Within ML-r2SCAN, La3Nd3Ga2O12 in Cm, no. 8 is found to have a mean κ_lat at 300 K with no phonon–isotope scattering (r2SCAN phonon BTE) of 3.24 W m⁻¹ K⁻¹. Within ML-r2SCAN, Rb3Co2F9 in P63/mmc, no. 194 (at 300 K) is found to have an isotopically pure κ_ph of 0.95 W m⁻¹ K⁻¹. GdAl3S3NCl3 in P63mc, no. 186 (at 300 K) was studied in ML-r2SCAN, where its isotopically pure κ_ph equals 4.2 W m⁻¹ K⁻¹. Within ML-r2SCAN, K2HgSiTe4 in I-42m, no. 121 is found to have a mean κ_lat at 300 K with no phonon–isotope scattering (r2SCAN phonon BTE) of 0.65 W m⁻¹ K⁻¹. BaCaF4 in Cmc21 (at 300 K) was studied in ML-r2SCAN, where its isotopically pure κ_ph equals 1.32 W m⁻¹ K⁻¹. Within ML-r2SCAN+rVV10, Mg3Ga8Al2Sn3P16 in P-42c, no. 112 (at 300 K) is found to have an isotopically pure κ_ph of 28.8 W m⁻¹ K⁻¹. Within ML-r2SCAN, Be3Bi3As2PS3 in P-1, no. 2 (temperature: 300) is found to have a mean κ_lat at 300 K with no phonon–isotope scattering (r2SCAN phonon BTE) of 4.9 W m⁻¹ K⁻¹. AgBeAlTe3 in P21, no. 4 was studied in ML-r2SCAN+rVV10, where its mean κ_lat at 300 K with no phonon–isotope scattering (r2SCAN phonon BTE) equals 3.14 W m⁻¹ K⁻¹.